A fitted model's guesses for known or invented materials (not calculations).

[ML-DFT (r2SCAN)] Ba4SnN4 (space group P21/c, No. 14), (010) slab: γ_surf = 0.57 J/m2